Estimated by a model fitted to DFT

Q: What does ML-predicted HSE give for the Be-Cr pair (Be(In)–Cr(i)) in bixbyite indium oxide (Ia-3)?
A: The binding energy E_b ((Be(In)–Cr(i))[2+] formed from Be(In)[1-] + Cr(i)[3+], isolated defects minus complex) is 2.48 eV.

Q: What does surrogate HSE give for the Co-O pair (Co(i)–O(i)) in beta-gallium oxide (C2/m)?
A: The binding energy E_b ((Co(i)–O(i))[2+] formed from Co(i)[2+] + O(i)[0], isolated defects minus complex) is 0.26 eV.

Task: estimate the ML-HSE result for the Br-K pair (Br(O)–K(i)) in baddeleyite-type hafnium oxide (remark: shallow levels aren't counted).
Answer: trap level E_t − E_v (0/2-) 5.62 eV

Q: What does surrogate HSE give for the Se-Zr pair (Se(O)–Zr(Si)) in α-quartz silica (P3221) (remark: shallow levels aren't counted)?
A: The trap level E_t − E_v (3+/2+) is 0.7 eV.

Q: What does estimated HSE give for the C-K pair (C(O)–K(i)) in corundum (alumina)?
A: The binding energy E_b (neutral defects, isolated defects minus complex) is 5.3 eV.

Task: estimate the surrogate HSE result for Ga on S's site next to interstitial Ni in 2H-MoS2 (P63/mmc) (remark: shallow levels aren't counted).
Answer: trap level E_t − E_v (1+/0) 0.45 eV

Task: estimate the surrogate r²SCAN result for Br interstitial migration in rhombohedral yttrium oxyfluoride (q = -1).
Answer: migration barrier 1.49 eV

Task: estimate the estimated HSE result for P on Al's site next to a vacancy of N in wurtzite AlN (P63mc) (remark: shallow levels aren't counted).
Answer: trap level E_t − E_v (2+/1+) 2.64 eV

Task: estimate the surrogate HSE result for the Ga-Sc pair (Ga(Mg)–Sc(Mg)) in rock-salt magnesium oxide.
Answer: binding energy E_b ((Ga(Mg)–Sc(Mg))[0] formed from Ga(Mg)[1-] + Sc(Mg)[1+], isolated defects minus complex) 0.68 eV

Q: What does surrogate HSE give for the Be-O pair (Be(i)–O(i)) in bixbyite yttrium oxide (remark: shallow levels aren't counted)?
A: The trap level E_t − E_v (3+/2+) is 0.1 eV.

Q: What does ML-estimated HSE give for the O-C pair (O(C)–C(i)) in diamond (carbon) (remark: shallow levels aren't counted)?
A: The trap level E_t − E_v (0/1-) is 3.72 eV.

Q: What does estimated HSE give for a pair made of B on the Ge site and vanadium on the Si site in zinc-blende Si0.5Ge0.5 (an ordered alloy) (remark: shallow levels aren't counted)?
A: The trap depth E_c − E_t (1-/2-) is 0.09 eV.

Q: What does ML-HSE give for the S-Na pair (S(O)–Na(i)) in wurtzite zinc oxide?
A: The binding energy E_b ((S(O)–Na(i))[1+] formed from S(O)[0] + Na(i)[1+], isolated defects minus complex) is 0.11 eV.

Task: estimate the ML-r²SCAN result for Cr interstitial migration in diamond-cubic silicon (q = +2).
Answer: migration barrier 0.85 eV

Q: What does ML-predicted HSE give for the Cd-N pair (Cd(Ga)–N(i)) in wurtzite gallium nitride (P63mc) (remark: shallow levels aren't counted)?
A: The trap level E_t − E_v (0/1-) is 2.66 eV.

Task: estimate the surrogate HSE result for Hf on Sn's site next to Y on Sn's site in α-SnO (P4/nmm).
Answer: binding energy E_b (Fermi level in the middle of the gap, isolated defects minus complex) 0.03 eV

Task: estimate the ML-HSE result for the La-Cl pair (La(Ti)–Cl(i)) in anatase (titanium dioxide).
Answer: binding energy E_b (Fermi level in the middle of the gap, isolated defects minus complex) 0.43 eV

Q: What does estimated HSE give for a nitrogen divacancy (V(N)–V(N)) in β-silicon nitride (P63/m)?
A: The binding energy E_b ((V(N)–V(N))[4+] formed from V(N)[1+] + V(N)[3+], isolated defects minus complex) is -0.97 eV.

Task: estimate the ML-predicted HSE result for the Ba-F pair (Ba(Ti)–F(O)) in antiferrodistortive strontium titanate (remark: shallow levels aren't counted).
Answer: trap level E_t − E_v (1+/1-) 1.36 eV

Task: estimate the ML-predicted HSE result for As on Si's site next to Cd on C's site in 4H-SiC (P63mc).
Answer: binding energy E_b ((As(Si)–Cd(C))[2+] formed from As(Si)[1+] + Cd(C)[1+], isolated defects minus complex) 0.16 eV

Q: What does ML-estimated HSE give for N interstitial migration in bixbyite scandium oxide (q = -1)?
A: The migration barrier is 1.64 eV.

Task: estimate the estimated HSE result for the As-Li pair (As(Ge)–Li(i)) in α-germanium.
Answer: binding energy E_b (neutral defects, isolated defects minus complex) 0.05 eV

Task: estimate the surrogate HSE result for the Al-Be pair (Al(Ga)–Be(Ga)) in zinc-blende gallium arsenide.
Answer: binding energy E_b ((Al(Ga)–Be(Ga))[1-] formed from Al(Ga)[0] + Be(Ga)[1-], isolated defects minus complex) -0.02 eV

Q: What does ML-estimated HSE give for Sn on Ga's site next to interstitial Ga in InGaZnO4 (P2/m) (an ordered alloy)?
A: The binding energy E_b ((Sn(Ga)–Ga(i))[4+] formed from Sn(Ga)[1+] + Ga(i)[3+], isolated defects minus complex) is -1.42 eV.